To the reader: each result here is what a machine-learned model estimates the named functional would give, not a calculation or measurement. Some random noise has been added.

Turning to a defect pair of N substituting for O and Sc at an interstitial site in quartz-type germanium(IV) oxide, the surrogate HSE06 hybrid DFT binding energy (positive if they attract) (between neutral defects) amounts to about 4.90 eV.
For a nickel–cadmium defect pair (Niᵢ–Cd_Si) in diamond cubic Si (Fd3̄m, cubic), the surrogate HSE06 hybrid DFT binding energy (positive if they attract) (between neutral defects) is about 1.5 eV.
Q: What is the surrogate r2SCAN meta-GGA segregation energy (dopant energy at the best interface site minus that inside the semiconductor) for the Ti_i defect sitting between the Hf film and the Si(001) surface (remark: an idealized interface)? A: -1.1 eV.
Entry for the hafnium interstitial held at the B4V cluster in diamond-cubic Ge: surrogate HSE06 hybrid DFT neutral-interstitial binding energy = 5.0 eV.
The surrogate r2SCAN meta-GGA prediction for the relaxed separation work of Ba(110) on CuAl2-structured Ta2Si(112) with zirconium at 11.4 atoms per nm² between them (remark: not checked against measurements) is about 1.46 J/m2.
For a substitutional bismuth atom located at the Ge(001)/Rh boundary (remark: an idealized interface), the segregation energy per dopant atom expected from surrogate r2SCAN meta-GGA is -1.42 eV.
Within the surrogate r2SCAN meta-GGA approximation, the segregation energy (dopant energy at the best interface site minus that inside the semiconductor) for the In_Si substitutional defect where Cr meets SiGe(001) (remark: an idealized interface) takes the value -0.5 eV.
The interstitial trapping energy (energy before capture minus energy after, neutral charge states throughout) for the defect in diamond cubic silicon (Fd-3m) made by adding a single manganese interstitial to the Bi3V cluster, according to surrogate HSE06 hybrid DFT, is about 1.3 eV.
In the case of carbon at a site normally held by Si at the buried interface of YIr-covered Si(001) (remark: an idealized interface), the dopant segregation energy from surrogate r2SCAN meta-GGA is -0.35 eV.
Evaluating the segregation energy (minimum dopant energy over interface sites minus its energy within the semiconductor) for an interface between SrSi (relaxed from COD 1538529) and Si(110) containing interstitial ruthenium (remark: an idealized interface) with surrogate r2SCAN meta-GGA gives -2.00 eV.
